- LaLuMgMoO6 (Pmma), (100) surface, from the bulk band edges: ML-HSE06 hybrid DFT electron affinity 2.67 eV